## tetragonal SrTiN2(001)/cubic Ge(111) stack
ML-r2SCAN+rVV10 with HSE06 band edges results
Ev(SrTiN2) - Ev(Ge): -1.07 eV

## Mg8AgAl2 (Immm, #71)
ML-DFT-PBEsol results
formation enthalpy: -0.01 eV atom⁻¹

## Ag3Sb on a GaP(110) substrate
ML-r2SCAN with HSE06 band edges results
remark: this method failed a lab check
Ec − EF at the interface: 1.45 eV

## hexagonal CuAlO2(10-10)/rhombohedral ZnPtF6(01-12) stack
ML-r2SCAN+rVV10 with HSE06 band edges results
Ev(CuAlO2) - Ev(ZnPtF6): 2.50 eV

## Ta0.65Si0.19Y0.16O2.25 glass
ML-DFT-r2SCAN results
remark: a learned potential made the glass
formation energy: -3.05 eV atom⁻¹

## SrVCoAu2O5 (P-1, #2)
ML-r2SCAN+U results
hole eff. mass: 1.09 m_e

## Rb3K2Cl5 (Immm, #71)
ML-r2SCAN+rVV10 results
average electron effective mass: 0.46 m_e

## Pt on a ZnO(10-10) substrate
ML-r2SCAN with HSE06 band edges results
remark: this method failed a lab check
Ec − EF at the interface: 0.64 eV